Within ML-r2SCAN, intermetallic Ca6MgGa5 (Cmmm) is found to have a second-order elastic constant C11 of 94 GPa.
Substitutional F on the O site (FO) in C7H5N3O (P21/c) was studied in ML-DD-RSH-CAM (remark: further charges may be stable), where its (-/0) level's depth below the conduction band minimum equals 0.9 eV.
intermetallic YSc2Al11V (I4mm) was studied in ML-r2SCAN, where its logarithmic volume derivative of the magnetic moment equals 3.1.
Within ML-r2SCAN, Ba3Ti(BO3)3 (Cm) is found to have a maximum ωLO(Γ) of 1372 1/cm.
CsMgH3 (Pnma) was studied in ML-r2SCAN, where its maximum phonon gap equals 163 1/cm.
YMg2Au2Ga2 (R-3m) was studied in ML-r2SCAN, where its universal anisotropic index equals 0.7.
LiYb(CO3)2 (C2/c) was studied in ML-DD-r2SCANH with spin-orbit coupling, where its minimum direct energy gap less the fundamental gap with the dielectric-dependent hybrid DD-r²SCANH equals 0.06 eV.
the strontium magnesium bismuth oxide Sr2Mg2Bi2O (I4/mmm) was studied in ML-r2SCAN+rVV10 shifted to the HSE06 gap, where its n (E ∥ c, λ = 589 nm) equals 3.6.